Source of all values: a machine-learned model estimating the named method's output, not calculations or measurements. Some random noise has been added.

We consider one Hf atom in place of a host Al atom and Br substituting for As side by side in zinc-blende AlAs (remark: all defects neutral), for which the estimated HSE06 defect-pair binding energy is -0.01 eV.
For Ag at an interstitial site and a single W interstitial on neighbouring sites in HfO2 (Pca21), estimated HSE06 gives the neutral-pair binding energy (positive when the pair is more stable than its separate neutral parts) as 0.70 eV.
This section concerns silicon with the Sr-on-Si substitution sitting right next to the Y_Si substitutional defect (remark: all defects neutral), whose pairwise binding energy in estimated HSE06 is 2.58 eV.
For silicon containing an extra Cu atom between lattice sites attached to a monovacancy with two S substituted in its first shell, the neutral-interstitial binding energy expected from estimated HSE06 is about 3.08 eV.
The complex binding energy (sum of the two neutral formation energies minus that of the neutral pair) for a defect pair in Si (Fd-3m) with substitutional La next to one As atom in place of a host Si atom, according to estimated HSE06, is 2.13 eV.
We report the estimated r2SCAN interface segregation energy (lowest-energy interface site minus semiconductor bulk site) for an extra Cr atom between lattice sites at the plane of contact between amorphous In0.8Nb0.2O1.7 and Si(001) (remark: an idealized interface; a learned potential made the glass) as -0.2 eV.
Result for a complex of a single Br atom replacing O and substitutional vanadium on the La site at nearest-neighbour separation in LaAlO3, estimated HSE06 level, defect binding energy (pair and separate parts all uncharged, positive means bound): 1.72 eV.
The pair binding energy (energy of the isolated neutral defects minus that of the neutral pair) for the Si-on-N substitution paired with Sb occupying one N site at nearest-neighbour distance in cubic BN, according to estimated HSE06, is 1.7 eV.
Within estimated HSE06, the interstitial trapping energy for Ge (Fd-3m) containing a single Al interstitial attached to the vacancy-dopant cluster Se2V (remark: all defects neutral) comes to 4.0 eV.
Note that the estimated r2SCAN energy of segregation (dopant at the optimal interface site minus dopant in the semiconductor) for the TiIr/Si(001) interface with the F_i defect (remark: an idealized interface) is -1.0 eV.
Estimated r2SCAN+rVV10 separation energy per unit area (after relaxation, impurity kept on the side that minimizes the energy) for the interface between Sb(0001) and Fe2P-type Pd2Si(11-21) containing 9.4e14 F atoms per square centimetre (remark: this method has passed no lab check, and failed one on pairs that react): 0.4 J/m².
Next is the Hf interstitial paired with Fe on a host lattice site at nearest-neighbour distance in Si (Fd-3m) (remark: all defects neutral), where estimated HSE06 puts the pairwise binding energy at 2.57 eV.
System: a complex of one vacancy and two Te and one Se on adjoining lattice sites in germanium; functional: estimated HSE06; total neutral-cluster binding energy: 6.81 eV.
Within the estimated HSE06 approximation, the neutral-pair binding energy for an added Co atom on top of the layer paired with a single C atom replacing Mo at nearest-neighbour distance in monolayer MoTe2 takes the value about 2.71 eV.
Within the estimated HSE06 approximation, the binding energy (cost of moving the two defects far apart, all species neutral) for a complex of an interstitial vanadium atom and the Sb_Al substitutional defect at nearest-neighbour separation in AlN takes the value 0.38 eV.
[estimated HSE06] The neutral-state binding energy for SrTiO3 (I4/mcm) containing the O vacancy and a single Li interstitial as nearest neighbours is about 0.73 eV.
The table lists the estimated HSE06 vacancy-dopant cluster binding energy (amount by which the neutral cluster lies below all its isolated neutral parts) for a monovacancy with one Bi and two P substituted in its first shell in Ge (Fd-3m) as 4.4 eV.
